Predictions of a model fitted to DFT for real and hypothetical materials

We ran ML-r2SCAN meta-GGA on 40.8Lu<sub>2</sub>O<sub>3</sub>-28.2HfO<sub>2</sub>-16.9SrO-14.1BaO glass (mol%) (remark: a learned potential made the glass) and found that its static dielectric constant is 15.5. We ran an ML model of a learned potential on Si<sub>0.89</sub>Mg<sub>0.11</sub>O<sub>1.351</sub>N<sub>0.359</sub> glass and found that its density is 2.49 g/cm³. When orthorhombic CuYS<sub>2</sub>(100) in Pnma is calculated with ML-r2SCAN meta-GGA, the ionization energy is 5.61 eV. When CsHgAuSe2 in Cmme is calculated with ML-r²SCAN and r²SCAN+rVV10, the electronic permittivity is 5.97. We ran ML-r2SCAN meta-GGA on PtSc on amorphous Al2O3 with 4.5 O/nm² between them (remark: a learned potential made the glass; this method failed a lab check) and found that its effective work function is 4.06 eV. When trigonal LiYPd<sub>2</sub>P<sub>2</sub>(10-13) in P-3m1 is calculated with ML-r2SCAN meta-GGA, the work function is 4.02 eV. We ran ML-r²SCAN with HSE06 band edges on antisite nitrogen on the aluminum sublattice in cubic ordered In<sub>0.25</sub>Al<sub>0.75</sub>N in P-43m (remark: further charges may be stable) and found that its transition level above valence band (+1/0) is 2.10 eV. We ran ML-HSE06 hybrid DFT on amorphous Si29Sb6S65 (remark: a learned potential made the glass) and found that its predicted gap without tail states is 3.35 eV.